# ML estimates

ML-DFT-HSE06 predicts that N replacing O (N$_{\mathrm{O}}$) in SrYNpO$_{6}$ (P$\bar{3}$1c) (remark: further charges may be stable) has a (0/+) thermodynamic transition level above the valence band edge of 1.4 eV.
ML-DD-RSH-CAM predicts that O on the Dy site (O$_{\mathrm{Dy}}$) in SrDy$_{2}$O$_{4}$ (Fd$\bar{3}$m) (remark: further charges may be stable; 4f levels left out) has a (0/+) thermodynamic transition level above the valence band edge of 2.2 eV.
ML-DFT-HSE06 gives the Al vacancy (V$_{\mathrm{Al}}$) in HoAl$_{3}$GaClO$_{7}$ (Cmce) (remark: further charges may be stable; 4f levels left out) a (0/+) thermodynamic transition level above the valence band edge of 1.3 eV.
ML-DFT-HSE06 predicts that Si replacing N (Si$_{\mathrm{N}}$) in Ca$_{2}$VN$_{3}$ (Cmc2$_{1}$) (remark: further charges may be stable) has a (0/+) thermodynamic transition level above the valence band edge of 1.2 eV.
ML-DFT-HSE06 predicts that F replacing O (F$_{\mathrm{O}}$) in C$_{12}$H$_{12}$Br$_{2}$CdN$_{2}$O$_{2}$ (P$\bar{1}$) (remark: further charges may be stable) has a (0/+) thermodynamic transition level above the valence band edge of 1.9 eV.
ML-r2SCAN with HSE06 band edges gives Co replacing Ga (Co$_{\mathrm{Ga}}$) in RuGa$_{2}$ (Fddd) (remark: further charges may be stable) a (0/+) thermodynamic transition level above the valence band edge of 0.0 eV.
ML-r2SCAN with HSE06 band edges gives Nb replacing Zr (Nb$_{\mathrm{Zr}}$) in Zr$_{3}$N$_{4}$ (I$\bar{4}$3d) (remark: further charges may be stable) a (0/+) thermodynamic transition level above the valence band edge of 1.6 eV.
ML-DD-RSH-CAM gives O on N's site in LiYMgBN3 (P3m1) (remark: further charges may be stable) a (0/+) thermodynamic transition level above the valence band edge of 3.8 eV.
ML-DFT-HSE06 gives W replacing Nb (W$_{\mathrm{Nb}}$) in BaNbSbO$_{6}$ (P$\bar{3}$1c) (remark: further charges may be stable) a (0/+) thermodynamic transition level above the valence band edge of 3.3 eV.
ML-r2SCAN with HSE06 band edges gives Na on the I site (Na$_{\mathrm{I}}$) in NaAu(IO$_{3}$)$_{4}$ (P1) (remark: further charges may be stable) a (0/+) thermodynamic transition level above the valence band edge of 1.4 eV.
ML-r2SCAN+rVV10 with HSE06 band edges gives La on Hg's site in HgS (F-43m) (remark: further charges may be stable) a (0/+) thermodynamic transition level above the valence band edge of 0.4 eV.
ML-r2SCAN with HSE06 band edges gives In on Ag's site in AgIn3Sb2Te2 (P-4m2) (remark: further charges may be stable) a (0/+) thermodynamic transition level above the valence band edge of 0.5 eV.
ML-r2SCAN with HSE06 band edges gives Mg on the Sr site (Mg$_{\mathrm{Sr}}$) in Mg$_{3}$SrO$_{4}$ (Cmmm) (remark: further charges may be stable) a (0/+) thermodynamic transition level above the valence band edge of 0.7 eV.
ML-r2SCAN with HSE06 band edges predicts that O on Au's site in SrLaAuO3 (Cmcm) (remark: further charges may be stable) has a (0/+) thermodynamic transition level above the valence band edge of 0.9 eV.
ML-r2SCAN with HSE06 band edges predicts that N replacing O (N$_{\mathrm{O}}$) in Y$_{2}$O$_{2}$Te (I4/mmm) (remark: further charges may be stable) has a (0/+) thermodynamic transition level above the valence band edge of 0.0 eV.
ML-DFT-HSE06 gives Cd on the Te site (Cd$_{\mathrm{Te}}$) in Cd$_{3}$NiTe$_{4}$ (I$\bar{4}$2m) (remark: further charges may be stable) a (0/+) thermodynamic transition level above the valence band edge of 0.8 eV.